Machine-learning estimates, not calculations

When a Mo$_3$B$_2$(110)/BeO(11$\bar{2}$0) stack is calculated with estimated r²SCAN+rVV10 (remark: this method failed a lab check: work of separation), the work of separation (WoS) is 1.5 J/m2.
When R-3m Bi2Te3(0001) on Fm-3m PbS(111) is calculated with estimated r²SCAN+rVV10, the work of separation (WoS) is 0.3 J/m2.
When Pm-3m Ni3Si(111) on Fm-3m Ag(100) is calculated with estimated r²SCAN+rVV10, the work of separation (WoS) is 2.6 J/m2.
We ran estimated r²SCAN+rVV10 on P42/mnm Ti2N(210) on Pnma Li3PO4(101) (remark: this method failed a lab check: work of separation) and found that its work of separation (WoS) is 1.3 J/m2.
We ran estimated r²SCAN+rVV10 on Pm-3m TiTc(111) on Fd-3m Mg2GeO4(111) (remark: this method failed a lab check: work of separation) and found that its work of separation (WoS) is 2.4 J/m2.
When Cmcm ZrSi(010) on Fm-3m ScSe(100) is calculated with estimated r²SCAN+rVV10, the work of separation (WoS) is 1.8 J/m2.
We ran estimated r²SCAN+rVV10 on Ca(111) on PtSi(111) (MnP structure) (remark: this method has passed no lab check, and failed one on pairs that react) and found that its interfacial cleavage energy is 2.6 J/m2.
We ran estimated r²SCAN+rVV10 on P6/mmm CoSn(0001) on F-43m CdTe(111)B (remark: this method failed a lab check: work of separation) and found that its work of separation (WoS) is 1.6 J/m2.